Machine-learning estimates, not calculations

formula, functional, remark, result
cubic Ta(110)/cubic LuIr2(111), ML-predicted r²SCAN+rVV10, -, work of separation per unit area 5.45 J/m^2
hexagonal MoP(0001)/cubic K(111), ML-predicted r²SCAN+rVV10, -, work of separation per unit area 1.61 J/m^2
R-3m Cs2O(0001) on C2/c BiVO4(010), ML-predicted r²SCAN+rVV10, -, work of separation per unit area 0.65 J/m^2
La(001) coating on orthorhombic perovskite-type LaGaO3(120), ML-predicted r²SCAN+rVV10, this method failed a lab check: a work of adhesion's change between two substrates, interface separation energy 2.25 J/m^2
cubic PrCd(111)/cubic ZrC(100), ML-predicted r²SCAN+rVV10, -, work of separation per unit area 1.77 J/m^2
cubic LaAlO3(110)/hexagonal GaN(11-20), ML-predicted r²SCAN+rVV10, -, work of separation per unit area 0.94 J/m^2
cubic Ca(110)/cubic Cu(111), ML-predicted r²SCAN+rVV10, -, work of separation per unit area 2.05 J/m^2
P42/mnm IrO2(110) on Pnnm CuSe2(101), ML-predicted r²SCAN+rVV10, -, work of separation per unit area 1.26 J/m^2
F-43m LiZnN(110) on Fm-3m LuN(100), ML-predicted r²SCAN+rVV10, -, work of separation per unit area 1.99 J/m^2
Pbcn Mo2C(101) on R-3m RbLuS2(0001), ML-predicted r²SCAN+rVV10, this method failed a lab check: work of separation, work of separation per unit area 0.45 J/m^2
orthorhombic OsSb2(101)/cubic GeTe(100), ML-predicted r²SCAN+rVV10, -, work of separation per unit area 1.27 J/m^2
I-4 Ni3P(110) on Fm-3m YSe(100), ML-predicted r²SCAN+rVV10, -, work of separation per unit area 1.98 J/m^2
cubic Co2MnSi(111)/hexagonal SrPd5(10-10), ML-predicted r²SCAN+rVV10, -, work of separation per unit area 3.9 J/m^2
Pnma Cr3C2(100) on P6/mmm ScB2(0001), ML-predicted r²SCAN+rVV10, -, work of separation per unit area 5.83 J/m^2
Au(111) on Zr-ended SrZrO3(101) (orthorhombic perovskite structure), ML-predicted r²SCAN+rVV10, this method failed a lab check: a work of adhesion's change between two substrates, interface separation energy 1 J/m^2
cubic Co2MnSi(211)/cubic TiIr3(100), ML-predicted r²SCAN+rVV10, -, work of separation per unit area 4.82 J/m^2
tetragonal Sn(101)/orthorhombic Co2Si(101), ML-predicted r²SCAN+rVV10, -, work of separation per unit area 2.9 J/m^2
Ca(001) coating on CrB-type TaB(111), ML-predicted r²SCAN+rVV10, "this method has passed no lab check, and failed one on pairs that react", interface separation energy 2.18 J/m^2
tetragonal Mo3B2(110)/tetragonal V8N(110), ML-predicted r²SCAN+rVV10, -, work of separation per unit area 6.28 J/m^2
tetragonal Cu2CdSnTe4(101)/tetragonal Bi2MgO6(110), ML-predicted r²SCAN+rVV10, -, work of separation per unit area 1.73 J/m^2
cubic YNi2(100)/hexagonal Nb3Te4(10-10), ML-predicted r²SCAN+rVV10, -, work of separation per unit area 1.97 J/m^2
P42/mnm IrO2(100) on Pbca ZnAs(010), ML-predicted r²SCAN+rVV10, this method failed a lab check: work of separation, work of separation per unit area 2.27 J/m^2
cubic Ag3PO4(110)/cubic SnF3(110), ML-predicted r²SCAN+rVV10, -, work of separation per unit area 0.55 J/m^2
cubic LaMg(100)/monoclinic Cu6Sn5(110), ML-predicted r²SCAN+rVV10, -, work of separation per unit area 2.35 J/m^2